Machine-learning estimates, not calculations

Cd on Ga's site next to interstitial O in wurtzite GaN [P63mc] was studied in ML-predicted HSE06, where its Eb for (Cd_Ga–O_i)⁻ formed from Cd_Ga⁻ + O_i⁰ (energy cost of separating the pair) equals 0.01 eV.